| compound | space group | case | method | remark | formation energy at the VBM for charge state +2 [eV] |
|---|---|---|---|---|---|
| orthorhombic dicalcium germanide (Ca$_2$Ge) | Pnma, orthorhombic | B replacing Ge, under the most favorable growth conditions for the defect | ML-r²SCAN with HSE06 band edges | further charges may be stable | 2.22 |
| CdGa2S4 | I-4 | S on Cd's site, in the growth that favours it most | ML-r²SCAN+rVV10 with HSE06 band edges | further charges may be stable | 0.46 |